| Formula | Symmetry | Method | Result |
|---|---|---|---|
| Y5PtSb3 | P6_3/mcm | ML-r²SCAN | elastic constant (C13) 42 GPa |
| YGaCS | P63mc | ML-r²SCAN | reflectance below the gap 0.239 |